These calculated values have been blurred a little, so none is exact

approximate HSE run on corundum (Al2O3), complex formed by a C-for-Al substitution and a Mg-for-Al substitution finished: E_bind (neutral pair from neutral constituents, isolated defects minus complex) = 5.14 eV
approximate HSE run on alpha-quartz O2Si (P3221), complex formed by an Al-for-Si substitution and a Cu interstitial (remark: the host may rearrange around Al_Si–Cu_i(-2); the host may rearrange around Cu_i(-1)) finished: E_bind (Al_Si (q = -1) + Cu_i (q = -1) -> (Al_Si–Cu_i) (q = -2), isolated defects minus complex) = -0.2 eV
approximate HSE run on HfZrO4 (Pc), Al on Zr's site next to Al on Zr's site, an ordered alloy (remark: the host may rearrange around Al_Zr–Al_Zr(0)) finished: E_bind (Al_Zr (q = 0) + Al_Zr (q = 0) -> (Al_Zr–Al_Zr) (q = 0), isolated defects minus complex) = 1.09 eV
approximate HSE run on cuprite Cu2O, complex formed by a Na-for-Cu substitution and a Zn-for-Cu substitution finished: E_bind (Fermi energy at the valence band edge, isolated defects minus complex) = 0.15 eV
approximate HSE run on 3C-CSi (F-43m), complex formed by an Al-for-Si substitution and an Al-for-Si substitution finished: E_bind (Fermi energy at mid-gap, isolated defects minus complex) = -0.7 eV
approximate HSE run on beta-Ga2O3 (C2/m), Be on Ga's site next to interstitial H finished: E_bind (Be_Ga (q = -1) + H_i (q = +1) -> (Be_Ga–H_i) (q = 0), isolated defects minus complex) = 0.73 eV
approximate HSE run on diamond cubic Si, complex formed by substitutional Al and substitutional Sn (remark: Al_Si–Sn_Si(0) may not be converged) finished: E_bind (neutral pair from neutral constituents, isolated defects minus complex) = 0.79 eV
approximate HSE run on quartz-type GeO2, complex formed by a P-for-Ge substitution and an Y-for-Ge substitution (remark: Y_Ge can rearrange into a lower defect) finished: E_bind (Fermi energy at mid-gap, isolated defects minus complex) = 1.38 eV
approximate HSE run on wurtzite GaN, complex formed by a C-for-N substitution and a Sc-for-Ga substitution (remark: the host may rearrange around C_N(+3)) finished: E_bind (C_N (q = +3) + Sc_Ga (q = 0) -> (C_N–Sc_Ga) (q = +3), isolated defects minus complex) = 0.6 eV
approximate HSE run on fluorite CaF2, complex formed by a Na-for-Ca substitution and a Na-for-Ca substitution finished: E_bind (neutral pair from neutral constituents, isolated defects minus complex) = 0.82 eV
approximate HSE run on monoclinic ZrO2 (P21/c), Mg on Zr's site next to Nb on Zr's site finished: E_bind (Mg_Zr (q = -2) + Nb_Zr (q = 0) -> (Mg_Zr–Nb_Zr) (q = -2), isolated defects minus complex) = 0.23 eV
approximate HSE run on beta-N4Si3, complex formed by a Ti-for-Si substitution and a Si vacancy defect (remark: Ti_Si–v_Si(0) can rearrange into a lower defect; the host may rearrange around Ti_Si–v_Si(0); Ti_Si–v_Si can rearrange into a lower defect; v_Si can rearrange into a lower defect) finished: E_bind (neutral pair from neutral constituents, isolated defects minus complex) = 1.24 eV
approximate HSE run on zinc-blende SiGe (F-43m), B on Si's site next to P on Ge's site, an ordered alloy (remark: B_Si–P_Ge(0) can rearrange into a lower defect; B_Si(-1) can rearrange into a lower defect) finished: E_bind (neutral pair from neutral constituents, isolated defects minus complex) = 1.4 eV
approximate HSE run on 3C-GaP, complex formed by a Cd-for-Ga substitution and a Cd-for-Ga substitution finished: E_bind (Fermi energy at mid-gap, isolated defects minus complex) = -0.11 eV
approximate HSE run on zincite (OZn), complex formed by a Na-for-Zn substitution and a H interstitial (remark: a level of Na_Zn may be missing) finished: E_bind (Fermi energy at the valence band edge, isolated defects minus complex) = 0.7 eV
approximate HSE run on cubic diamond (C), complex formed by substitutional Be and substitutional Si finished: E_bind (Fermi energy at mid-gap, isolated defects minus complex) = 1.17 eV
approximate HSE run on zinc blende CdTe (F-43m), complex formed by an Ag-for-Cd substitution and a Cd vacancy defect (remark: Ag_Cd–v_Cd can rearrange into a lower defect) finished: E_bind (Ag_Cd (q = 0) + Vac_Cd (q = 0) -> (Ag_Cd–Vac_Cd) (q = 0), isolated defects minus complex) = 0.35 eV
approximate HSE run on monoclinic HfO2 (P21/c), F on O's site next to N on O's site finished: E_bind (neutral pair from neutral constituents, isolated defects minus complex) = 4.9 eV
approximate HSE run on O4SiZr (I41/amd), complex formed by a P-for-Si substitution and an O vacancy defect finished: E_bind (P_Si (q = +1) + Vac_O (q = +2) -> (P_Si–Vac_O) (q = +3), isolated defects minus complex) = -0.5 eV
approximate HSE run on zircon-type HfO4Si, complex formed by an Al-for-Si substitution and an Y-for-Hf substitution finished: E_bind (Al_Si (q = 0) + Y_Hf (q = -1) -> (Al_Si–Y_Hf) (q = -1), isolated defects minus complex) = -0.29 eV
approximate HSE run on GaInO4Zn (P2/m), complex formed by an Al-for-Zn substitution and a N-for-O substitution, alloy in an ordered configuration finished: E_bind (Al_Zn (q = +1) + N_O (q = -1) -> (Al_Zn–N_O) (q = 0), isolated defects minus complex) = 0.63 eV
approximate HSE run on hexagonal La2O3 (P-3m1), Al on La's site next to Sr on La's site finished: E_bind (Al_La (q = 0) + Sr_La (q = -1) -> (Al_La–Sr_La) (q = -1), isolated defects minus complex) = 0.53 eV
approximate HSE run on anatase O2Ti (I41/amd), complex formed by a N-for-O substitution and a H interstitial (remark: the host may rearrange around N_O–H_i(+8); N_O–H_i(+8) may not be converged; the host may rearrange around N_O(+7); N_O(+7) may not be converged) finished: E_bind (N_O (q = +7) + H_i (q = +1) -> (N_O–H_i) (q = +8), isolated defects minus complex) = -0.4 eV
approximate HSE run on bixbyite In2O3 (Ia-3), C on O's site next to Hf on In's site (remark: C_O–Hf_In(+7) may not be converged; C_O(+6) may not be converged) finished: E_bind (Fermi level at the host's own trapped hole's level, isolated defects minus complex) = -2.62 eV
approximate HSE run on cubic O3Y2, complex formed by a Si-for-Y substitution and an Y vacancy defect (remark: Si_Y–v_Y(+2) can rearrange into a lower defect; the host may rearrange around Si_Y–v_Y(+2); a lower state of Si_Y–v_Y(+2) may be missing; the host may rearrange around v_Y(+1)) finished: E_bind (Si_Y (q = +1) + Vac_Y (q = +1) -> (Si_Y–Vac_Y) (q = +2), isolated defects minus complex) = 1.07 eV
approximate HSE run on wurtzite BeO (P63mc), vacancy of Be next to a vacancy of O finished: E_bind (Vac_Be (q = -2) + Vac_O (q = +2) -> (Vac_Be–Vac_O) (q = 0), isolated defects minus complex) = 3.47 eV
approximate HSE run on tetragonal O3SrTi (I4/mcm), complex formed by an Al-for-Ti substitution and a Sc-for-Ti substitution (remark: sensitive to the host's soft mode; the perfect host can distort, which the reference lacks; the host may rearrange around Al_Ti–Sc_Ti(0)) finished: E_bind (neutral pair from neutral constituents, isolated defects minus complex) = 0.71 eV
approximate HSE run on cubic O3Sc2, complex formed by a Zr-for-Sc substitution and a Sc vacancy defect finished: E_bind (Fermi energy at the conduction band edge, isolated defects minus complex) = -0.22 eV
approximate HSE run on CuAu-I ordered InGaAs2 (P-4m2), Si on In's site next to Sn on In's site, an ordered alloy finished: E_bind (Si_In (q = +1) + Sn_In (q = +1) -> (Si_In–Sn_In) (q = +2), isolated defects minus complex) = -0.55 eV
approximate HSE run on wurtzite AlN, complex formed by a Zn-for-Al substitution and an Al vacancy defect (remark: Zn_Al–v_Al(-4) may not be converged; Zn_Al–v_Al can rearrange into a lower defect; v_Al can rearrange into a lower defect) finished: E_bind (Fermi energy at the conduction band edge, isolated defects minus complex) = -1.61 eV
approximate HSE run on 2H-MoS2 (P63/mmc), O on S's site next to a vacancy of S finished: E_bind (O_S (q = 0) + Vac_S (q = -1) -> (O_S–Vac_S) (q = -1), isolated defects minus complex) = 0.31 eV